* TaFeAlB glass (atomic ratio Ta:Fe:Al:B = 24:17:7:52): ML-r2SCAN (remark: a learned potential made the glass) density 9.69 g/cm³
* Si–B–La–Al–O–N glass (30.5 at.% Si, 3.1 at.% B, 2.7 at.% La, 2.7 at.% Al, 34.7 at.% O and 26.2 at.% N): ML-r2SCAN+rVV10 (remark: a learned potential made the glass) density 2.98 g/cm³
* Ga–Sn–Zr–Zn–O glass (14.1 at.% Ga, 12.6 at.% Sn, 6.3 at.% Zr, 4.1 at.% Zn and 63 at.% O): ML-r2SCAN+rVV10 (remark: a learned potential made the glass) density 5.86 g/cm³
* Al–Hf–Si–O–N glass (23.6 at.% Al, 8.8 at.% Hf, 7.6 at.% Si, 43.1 at.% O and 16.8 at.% N): ML-r2SCAN+rVV10 (remark: a learned potential made the glass) density 4.83 g/cm³
* amorphous Zn58Si26In9Sn7 oxide: ML-r2SCAN+rVV10 (remark: a learned potential made the glass) density 4.85 g/cm³
* amorphous Sn26Ga12Ge15Te47: ML-r2SCAN+rVV10 (remark: a learned potential made the glass) density 5.69 g/cm³
* Hf–Mg–O–N glass (35.9 at.% Hf, 3.6 at.% Mg, 30.9 at.% O and 29.7 at.% N): ML-r2SCAN+rVV10 (remark: a learned potential made the glass) density 9.68 g/cm³
* Ti–Sr–O glass (21.6 at.% Ti, 17.6 at.% Sr and 60.8 at.% O): ML-r2SCAN+rVV10 (remark: a learned potential made the glass) density 4.14 g/cm³